These calculated values have been blurred a little, so none is exact.

For a system consisting of Ga-site Mg neighboring N-site As in wurtzite gallium nitride (remark: As_N–Mg_Ga(+3) has rearranged away from the named sites; As_N–Mg_Ga can rearrange into a lower defect), the approximate DFT-HSE06 (3+/0) transition level above the valence band is about 1.1 eV.
Next is P migration by the interstitial mechanism in AlN (P63mc, wurtzite, charge -1), where approximate DFT-HSE06 puts the migration barrier for 3D percolation at 1.09 eV.
Density functional theory with approximate HSE06 + SOC puts the ΔE$_{seg}$ (bulk reference) for sample 4 of Si$_{0.5}$Ge$_{0.5}$ contacted by amorphous Ti$_{0.33}$(Si,Ge)0.67 with the Si atom at site 1 of plane 2 (adjacent to 1 Ge and 3 Si) replaced by S at about -1.6 eV.
The predicted segregation energy from bulk GaAs for Si in place of Al or Ga at the interface of Al0.5Ga0.5As on GaAs(001) (0.78×10¹⁴ per cm²), using approximate DFT-r2SCAN, is 0.2 eV.
If you need the (2-/4-) transition level above the valence band for Hf-site Sr neighboring Hf-site Ca in monoclinic hafnium oxide (remark: the host may rearrange around Ca_Hf–Sr_Hf(-2)), approximate PBE0 gives 2.8 eV.
The predicted partition energy in Si$_{0.5}$Ge$_{0.5}$ relative to Si for the Si$_{0.5}$Ge$_{0.5}$/Si(001) heterojunction with Li incorporated interstitially at the interface (1.69×10¹⁴ per cm²) (remark: the alloy is an ordered stand-in), using approximate DFT-r2SCAN, is 0.00 eV.
Within the approximate DFT-r2SCAN approximation, the segregation energy from bulk Si$_{0.5}$Ge$_{0.5}$ for Na as an interstitial at the interface of Si0.5Ge0.5 on Si(111) (0.65×10¹⁴ per cm²) (remark: the alloy is an ordered stand-in) takes the value 0.08 eV.
What does approximate r2SCAN+rVV10 give for the interfacial work of separation of P6/mmm AlB2(10-12) on Fd-3m Si(100) (remark: this method failed a lab check: work of separation)? about 1.9 J m⁻².
The approximate HSE06 + SOC functional places the band offset VBM(InAs$_{0.6875}$P$_{0.3125}$) − VBM(AlAs$_{0.0625}$Sb$_{0.9375}$) for InAs0.6875P0.3125/AlAs0.0625Sb0.9375 on GaSb(001) at about -0.3 eV.
The approximate r2SCAN (VASP, relaxed) ΔE$_{seg}$ (bulk reference) for Ga for Si in plane 2 (site 1, with 1 Ge and 3 Si as neighbours) at a contact of amorphous Ti0.33(Si,Ge)0.67 on Si0.5Ge0.5, sample 4 is -1.00 eV.
The table lists the approximate DFT-HSE06 (0/2-) transition level above the valence band for Mg on Al's site next to Mg on Al's site in rhombohedral LaAlO3 (R-3c) (remark: the host may rearrange around Mg_Al–Mg_Al(0)) as about 0.7 eV.
The table lists the approximate dielectric-dependent hybrid + SOC band offset VBM(β-Al$_{1.5}$In$_{0.5}$O$_3$) − VBM(β-Al$_{1.5}$In$_{0.25}$Ga$_{0.25}$O$_3$) for the β-(Al$_x$In$_{1-x}$)$_2$O$_3$ (x = 0.75)/β-Al$_{1.5}$In$_{0.25}$Ga$_{0.25}$O$_3$ heterojunction grown on β-Al$_{1.5}$In$_{0.25}$Ga$_{0.25}$O$_3$(001) (remark: this method failed a lab check: barrier for holes) as 0.21 eV.
At the approximate DFT-r2SCAN level, the band offset CBM(In$_{0.5}$Al$_{0.5}$P) − CBM(In$_{0.5}$Ga$_{0.5}$P) for the In$_{0.5}$Al$_{0.5}$P-on-In$_{0.5}$Ga$_{0.5}$P(001) heterointerface is 0.28 eV.
For an orthorhombic CsO(010)/orthorhombic GeS(100) heterostructure, we find the approximate r2SCAN+rVV10 with HSE06 band edges band offset CBM(CsO) − CBM(GeS) to be 1.5 eV.
